Surrogate-model predictions

| Formula | Space group | System | Functional | Remark | Result |
|---|---|---|---|---|---|
| 4H-SiC | - | Bi on the Si sublattice directly beside substitutional Ge on the Si site | surrogate HSE06 | - | binding energy of the complex formed via Bi_Si(-1) + Ge_Si(0) → Bi_Si–Ge_Si(-1) -0.09 eV |
| monoclinic ZrO2 | P21/c | interstitial Cu immediately neighbouring one Ge atom in place of a host Zr atom | ML-predicted HSE06 | shallow levels aren't counted | charge transition level (-1/-3) below the conduction band minimum 0.21 eV |
| θ-Al2O3 | C2/m | Lu substituting for Al paired with one Cu atom in an interstitial position at nearest-neighbour distance | ML-predicted HSE06 | - | binding energy (attraction positive) for Lu_Al(0) + Cu_i(-1) → Lu_Al–Cu_i(-1) 0.74 eV |
| monoclinic HfO2 | - | S at an O site beside a Fe_Hf substitution | ML-estimated HSE06 | shallow levels aren't counted | +1/-1 charge-state transition energy above the VBM 2.37 eV |